compound & symmetry & system & theory & remark & result \\
\hline
Sc7Ta3O18 & P-1 & - & ML-DFT (r2SCAN) & - & mean electron effective mass 4.0 m_e \\
YP₄O₈ & #14 & - & ML-DFT (r2SCAN) & - & bulk modulus 29.8 GPa \\
(010)-oriented SrWON₂ surface & #33 & - & ML-DFT (r2SCAN) & - & surface energy 1.25 J/m2 \\
a-SnO$_2$–SiO$_2$–Al$_2$O$_3$ (71.7 mol% SnO$_2$, 21.4 mol% SiO$_2$, 7 mol% Al$_2$O$_3$) & - & - & ML-DFT (r2SCAN) & a learned potential made the glass & static dielectric constant 11.6 \\
LaCuO₂(011̄2) with a FePt(100) overlayer & - & - & ML-r2SCAN+rVV10 with HSE06 band edges & this method failed a lab check & electron barrier 1.40 eV \\
monolayer SnS2 on Ti3C2Cl2 & - & - & ML-r2SCAN+rVV10 with HSE06 band edges & this method failed a lab check & electron barrier 0.25 eV \\
a-HfSiO₄ with a PtSi overlayer & - & - & ML-DFT (r2SCAN) & a learned potential made the glass; this method failed a lab check & effective work function 4.63 eV \\
Cd₂BiVO₆ & #59 & Si_V defect & ML-r2SCAN with HSE06 band edges & further charges may be stable & transition level above valence band (0/-1) 0.87 eV \\
Th₇SnSe₄N₈ & #70 & Thᵢ defect & ML-hybrid DFT (HSE06) & further charges may be stable & transition level above valence band (0/-1) 1.89 eV \\
Li₂ScGa₃Ge & #123 & - & ML-r2SCAN, quasi-harmonic to first order & - & mean linear thermal expansion at 300 K by r2SCAN 22.9 10⁻⁶/K \\
AlGeO₃ & #148 & - & ML-r2SCAN+rVV10 & without LO-TO splitting & highest zone-center phonon frequency 811 cm-1 \\
Rh(100)/single-layer PtTe₂ junction & - & - & ML-r2SCAN+rVV10 & - & unrelaxed work of separation 2.18 J/m² \\